Estimates from a network trained on simulations for real and hypothetical materials (not simulated directly).

| formula | space group | system | method | remark | result |
|---|---|---|---|---|---|
| La0.5Bi0.5Al0.75Sc0.25O3/KNbO3 on K0.5Ag0.5TaO3(001) | - | - | an ML model of a dielectric-dependent hybrid + SOC | this method failed a lab check | electron barrier from La0.5Bi0.5Al0.75Sc0.25O3 into KNbO3 -1.59 eV |
| K2NaTlF6 | Fm-3m | - | ML-r²SCAN | - | compression modulus 42.2 GPa |
| amorphous 71.8SiO2·25Y2O3·3.2Al2O3 | - | - | ML-r²SCAN | a learned potential made the glass | energy of formation per atom -3.28 eV/atom |
| zircon (ZrSiO4) | - | Si self-interstitial, at the defect's most favorable μ limit | ML-r²SCAN with HSE06 band edges | further charges may be stable | formation energy ΔEf with the Fermi level at the center of the bandgap 3.65 eV |
| monoclinic MgTiV2CrCo(20-1) | No. 12 | - | ML-r²SCAN | - | specific surface energy 1.74 J/m² |
| monoclinic Sr6Y3Ti2SiO18 | No. 6 | - | ML-r²SCAN | - | plasma frequency 0.59 eV |
| Zr5Cu4Al | P4/mmm | - | ML-r²SCAN | - | formation energy from the elements -0.18 eV/atom |
| tetragonal RhCu8(411) | No. 139 | - | ML-r²SCAN | - | specific surface energy 1.77 J/m² |
| cubic calcia | No. 225 | Ca vacancy defect, at the defect's most favorable μ limit | ML-r²SCAN with HSE06 band edges | further charges may be stable | formation energy ΔEf with the Fermi level at the center of the bandgap 0.52 eV |
| triclinic Sr3LaSn4Au3F26 | No. 1 | - | ML-r²SCAN | - | r2SCAN electronic dielectric constant 2.78 |
| rhombohedral Sr3Pd7Zn2 | No. 166 | - | ML-r²SCAN | - | ρ(300 K) 22.2 uOhm cm |
| amorphous Ni61Fe39 oxynitride with 8% N | - | - | ML-r²SCAN+rVV10 | a learned potential made the glass | tensile modulus 108 GPa |
| tetragonal BaSc3InO2 | No. 129 | - | ML-r²SCAN | - | compression modulus 51.5 GPa |
| monoclinic Ag3ZrCl2F6(31-1) | No. 12 | - | ML-r²SCAN | - | electron work function 6.59 eV |
| orthorhombic Cs6Rb3AuO | No. 40 | neutral O vacancy defect, O-rich | ML-r²SCAN | - | ΔEf 3.50 eV |
| Bi2Br2S homobilayer | - | - | ML-r²SCAN+rVV10 | this method failed a lab check | W_sep 0.223 J/m² |